Estimated by a model fitted to DFT

Crystal & Theory & W$_{sep}$ [J/m2] \\
\hline
IrGe$_4$(0001) on AlB$_2$(0001) & ML-predicted r2SCAN+rVV10 & 2.7 \\